| Formula | Space group | System | Method | Result |
|---|---|---|---|---|
| PdCu2Zn4 | I4/mmm | - | ML-DFT (r2SCAN) | C13 104 GPa |
| YTiIr | Imma | - | ML-DFT (r2SCAN) | C33 196 GPa |
| CaNi₂P₂ | No. 139 | - | ML-DFT (r2SCAN) | transverse sound velocity 3.97 km s⁻¹ |
| BaTa₂O₆ | No. 162 | - | ML-r²SCAN + spin-orbit coupling | k-linear spin-splitting coefficient of the valence band 0.0000 eV Å |
| SrCaTaBiO₆ | No. 7 | absolute temperature 300 K | ML-DFT (r2SCAN) | median heat-carrier lifetime 5.4 ps |
| Sn₃BN₅ | No. 12 | - | ML-DFT (r2SCAN) | V/N 12.4 A^3/atom |
| CoHf₂S₅ | No. 15 | - | ML-r²SCAN shifted to the HSE06 gap | static refractive index n(0) 3.10 |
| Sr₄Y₂Sc₃Tl₃V₆O₃₀ | No. 2 | - | ML-DFT (r2SCAN) | minimum phonon thermal conductivity 0.99 W m⁻¹ K⁻¹ |
| Pd (111)/Si (111) | - | - | ML-r²SCAN+rVV10 | closest atomic contact across the interface 2.24 Å |
| TiIn₂Ni₆P₂ | No. 123 | - | ML-DFT (r2SCAN) | Fermi velocity vF (rms) 3.37 ×10⁵ m/s |
| Ru₂HfIn | No. 123 | - | ML-DFT (r2SCAN) | volume-normalised absorption cross-section of a small spherical particle in water over 400–700 nm 9.8 μm²/μm³ |
| LiPaO₃ | No. 12 | - | ML-r²SCAN+rVV10 shifted to the HSE06 gap | birefringence at 589 nm 0.110 |